Values estimated by a neural network for materials that may not exist

When Bi2Cs5Cu (0001) (R-3m) (from the bulk band edges) is calculated with ML-HSE06, the ionization potential is 2.05 eV.
When In2MgY9 (P4/mmm) is calculated with ML-r2SCAN, the bulk modulus is 46.1 GPa.
We ran ML-r2SCAN+rVV10 on Se4SiSr2 (Ama2) and found that its electron effective mass is 0.56 m_e.
When a-Ta0.51La0.41Al0.08O1.487N0.349 is calculated with ML-r2SCAN (remark: a learned potential made the glass), the static dielectric constant is 21.8.
When Al8Ga2Pt (C2/m) is calculated with ML-r2SCAN, the bulk modulus is 94 GPa.
When Ag (110) on AlGa3N4 (010) [wurtzite (11-20)] is calculated with ML-r2SCAN+rVV10 with HSE06 band edges (remark: this method failed a lab check), the electron barrier is 1.50 eV.
We ran ML-r2SCAN on Ir8LaSc6Y (R-3m) and found that its plasma frequency is 4.23 eV.
When TiGeO4 (P-421m) is calculated with ML-HSE06, the electronic permittivity is 4.98.